{"compound": "Cr₃Si₂", "space_group": "P4/mbm, #127", "system": "interstitial chromium diffusion, path: the easiest", "method": "ML-r2SCAN on a learned potential's paths", "migration barrier [eV]": 0.58}